Formula; Space group; Theory; Formation energy [eV per atom]
Sr₆Bi₃O; No. 36; ML-r2SCAN+rVV10; -1.36